Estimated by a model fitted to DFT

ML-estimated HSE06 run on monoclinic ZrO2 (space group #14), migration of the ruthenium interstitial, 3+ charge state finished: migration barrier = 3.21 eV
estimated r2SCAN run on wurtzite GaN (space group #186), migration of the ruthenium interstitial, 1+ charge state finished: migration barrier = 1.49 eV
ML-HSE06 run on polar orthorhombic HfO2 (space group #29), migration of the iron interstitial, 3+ charge state finished: migration barrier = 3.12 eV
ML-r2SCAN run on 4H-SiC (space group #186), migration of the Mo_{Si}–V_{Si} pair, neutral charge state finished: migration barrier = 5.29 eV
ML-predicted r2SCAN run on bixbyite Y2O3 (space group #206), migration of the lutetium interstitial, 3+ charge state finished: migration barrier = 1.91 eV
ML-predicted r2SCAN run on zinc-blende ZnTe (space group #216), migration of the aluminum interstitial, 1+ charge state finished: migration barrier = 1.03 eV
ML-predicted HSE06 run on zinc-blende GaSb (space group #216), migration of the carbon interstitial, 2+ charge state finished: migration barrier = 0.87 eV
ML-HSE06 run on hexagonal La2O3 (space group #164), migration of the Ta_{La}–V_{La} pair, 1- charge state finished: migration barrier = 2.06 eV
ML-predicted HSE06 run on bixbyite Sc2O3 (space group #206), migration of the Be_{Sc}–V_{Sc} pair, 4- charge state finished: migration barrier = 2.12 eV
ML-estimated r2SCAN run on WC-type TaN (space group #187), migration of the La_{Ta}–V_{Ta} pair finished: migration barrier = 4.4 eV
ML-estimated HSE06 run on corundum Al2O3 (space group #167), migration of the carbon interstitial, neutral charge state finished: migration barrier = 2.56 eV
ML-estimated r2SCAN run on C54 TiSi2 (space group #70), migration of the Ta_{Si}–V_{Si} pair finished: migration barrier = 1.66 eV